Estimates, from a fitted model

ML-estimated thermal conductivity [W/(m K)]
cesium yttrium fluoride (CsYF4) 1.9
SrAg2GeSe4 0.51
NaSmO2 4.1
Er2Ca2SiO7 2.4
manganese tantalum sulfide (MnTaS3) 4.5
Ca0.9Yb0.1F2 4.2
Sc4Ti4Ru3Cl3O17 3.1
erbium rhodium carbide (Er2Rh2C) 17
ErS2Ge2 10
hafnium cobalt nickel sulfide (Hf2CoNi2S7) 1.7
cesium bismuth iridium sulfide (CsBi3Ir2S9) 1.1
Ag12Sb4O13 0.68
LaBrO3 1.5
Ti4SbTe8 1.0
barium aluminum selenide (BaAl2Se4) 1.4
Li3Al2Ga2PS10 2.1
Cu3NbS3.97Se0.03 3.9
Ge0.56Ca0.44Se 1.3
La3ZnBi5 7.6
rubidium bismuth sulfide (Rb4Bi6S13) 0.73
rubidium tin gold sulfide (RbSnAuS3) 0.69
Al1.4Ga0.6O3 10
Be3Si2Te6 4.9
calcium molybdenum sulfide (CaMoS4) 2.4